{"compound": "orthorhombic Bi2Mo2O9", "space_group": "No. 60", "system": "V_{O}^{0}, O-rich", "method": "ML-r2SCAN", "change in total magnetic moment [μB]": 0.00}
{"compound": "Al4(Te2Se6)3", "space_group": "C2", "system": "neutral Al vacancy, Al-rich", "method": "ML-r2SCAN+rVV10", "change in total magnetic moment [μB]": 0.99}
{"compound": "tetragonal AgBe2InTe4", "space_group": "No. 121", "system": "V_{Te}^{0}, Te-rich", "method": "ML-r2SCAN+rVV10", "change in total magnetic moment [μB]": 0.01}
{"compound": "orthorhombic PdAs2O6", "space_group": "No. 53", "system": "V_{O}^{0}, O-rich", "method": "ML-r2SCAN", "change in total magnetic moment [μB]": 0.00}
{"compound": "orthorhombic Ba3Sr2Pt", "space_group": "No. 71", "system": "V_{Sr}^{0}, Sr-rich", "method": "ML-r2SCAN", "change in total magnetic moment [μB]": 0.00}
{"compound": "monoclinic Sc2SiO5", "space_group": "No. 15", "system": "V_{O}^{0}, O-rich", "method": "ML-r2SCAN", "change in total magnetic moment [μB]": 0.00}
{"compound": "monoclinic Ce2Al3SiNi4", "space_group": "No. 12", "system": "V_{Ni}^{0}, Ni-rich", "method": "ML-r2SCAN", "change in total magnetic moment [μB]": 0.02}
{"compound": "monoclinic Ba2La2(Nd2O5)(NdO3)2", "space_group": "No. 15", "system": "V_{La}^{0}, La-rich", "method": "ML-r2SCAN", "remark": "4f moments left out", "change in total magnetic moment [μB]": 0.99}